# A fitted model's guesses (not first-principles results)

cubic GaSb(110)/orthorhombic LaAsTe(001) by ML-r2SCAN+rVV10 with HSE06 band edges -> band offset VBM(GaSb) − VBM(LaAsTe) 0.18 eV
cubic Rb2Se(110)/hexagonal GaS(0001), coincidence cell 2 by ML-r2SCAN+rVV10 with HSE06 band edges -> band offset VBM(Rb2Se) − VBM(GaS) 1.48 eV
P42/nmc HfO2(001) on P21/c As2Se3(010) by ML-r2SCAN+rVV10 with HSE06 band edges -> band offset VBM(HfO2) − VBM(As2Se3) -2.84 eV
P4/nmm BiOCl(001) on P-4m2 AlGaAs2(112) [zincblende (110)] by ML-r2SCAN+rVV10 with HSE06 band edges -> band offset VBM(BiOCl) − VBM(AlGaAs2) -3.07 eV
orthorhombic Sb2Se3(100)/cubic CsPbF3(100) by ML-r2SCAN+rVV10 with HSE06 band edges -> band offset VBM(Sb2Se3) − VBM(CsPbF3) -0.61 eV
orthorhombic Sr2Sn(001)/cubic BaSnO3(100) by ML-r2SCAN+rVV10 with HSE06 band edges -> band offset VBM(Sr2Sn) − VBM(BaSnO3) 3.48 eV
I4/mcm TlInSe2(110) on Pm-3m BaSnO3(110), fit 3 by ML-r2SCAN+rVV10 with HSE06 band edges -> band offset VBM(TlInSe2) − VBM(BaSnO3) 2.59 eV
rhombohedral Ga3PO7(11-20)/trigonal MgCl2(0001) by ML-r2SCAN+rVV10 with HSE06 band edges -> band offset VBM(Ga3PO7) − VBM(MgCl2) 0.55 eV
cubic BAs(110)/rhombohedral GeTe(11-20) by ML-r2SCAN+rVV10 with HSE06 band edges -> band offset VBM(BAs) − VBM(GeTe) -0.30 eV
orthorhombic MgB4(101)/cubic C(100) by ML-r2SCAN+rVV10 with HSE06 band edges -> band offset VBM(MgB4) − VBM(C) 1.42 eV
MoSi2-type OsAl2(001)/monoclinic Ag2ZnSiO4(010) by ML-r2SCAN+rVV10 with HSE06 band edges -> band offset VBM(OsAl2) − VBM(Ag2ZnSiO4) 1.56 eV
P2/c InNbO4(110) on I-42d CuInS2(110) by ML-r2SCAN+rVV10 with HSE06 band edges -> band offset VBM(InNbO4) − VBM(CuInS2) -2.58 eV
cubic La2O3(110)/tetragonal SnO2(101), coincidence cell 3 by ML-r2SCAN+rVV10 with HSE06 band edges -> band offset VBM(La2O3) − VBM(SnO2) 1.01 eV
trigonal Mg3Sb2(10-11)/rhombohedral RbHoSe2(11-20) by ML-r2SCAN+rVV10 with HSE06 band edges (remark: 4f levels left out) -> band offset VBM(Mg3Sb2) − VBM(RbHoSe2) 1.75 eV
rhombohedral Al2O3(0001)/cubic BaSnO3(100) by ML-r2SCAN+rVV10 with HSE06 band edges -> band offset VBM(Al2O3) − VBM(BaSnO3) -0.58 eV
Pm-3m KMgH3(110) on R-3c Ga2O3(0001) by ML-r2SCAN+rVV10 with HSE06 band edges -> band offset VBM(KMgH3) − VBM(Ga2O3) 1.61 eV
cubic ScN(100)/tetragonal InGaAs2(001) [zincblende (100)], coincidence cell 3 by ML-r2SCAN+rVV10 with HSE06 band edges -> band offset VBM(ScN) − VBM(InGaAs2) -0.69 eV
orthorhombic CoAsS(010)/hexagonal Li3P(0001) by ML-r2SCAN+rVV10 with HSE06 band edges -> band offset VBM(CoAsS) − VBM(Li3P) -0.62 eV
hexagonal CaIn2P2(0001)/tetragonal Li2CN2(101) by ML-r2SCAN+rVV10 with HSE06 band edges -> band offset VBM(CaIn2P2) − VBM(Li2CN2) 2.58 eV
tetragonal Ba2SnO4(001)/orthorhombic Cd2GeAs4(001) by ML-r2SCAN+rVV10 with HSE06 band edges -> band offset VBM(Ba2SnO4) − VBM(Cd2GeAs4) -1.84 eV
hexagonal ZnO(10-10)/cubic SrO(100) by ML-r2SCAN+rVV10 with HSE06 band edges -> band offset VBM(ZnO) − VBM(SrO) -0.08 eV
P-4m2 AlInAs2(100) [zincblende (110)] on Pm-3m TlBr(110), fit 2 by ML-r2SCAN+rVV10 with HSE06 band edges -> band offset VBM(AlInAs2) − VBM(TlBr) 1.57 eV
tetragonal K2MgH4(001)/Sr5As4(100) (Cmce) by ML-r2SCAN+rVV10 with HSE06 band edges -> band offset VBM(K2MgH4) − VBM(Sr5As4) -1.35 eV
orthorhombic LiC(011)/cubic InP(100), coincidence cell 2 by ML-r2SCAN+rVV10 with HSE06 band edges -> band offset VBM(LiC) − VBM(InP) -2.59 eV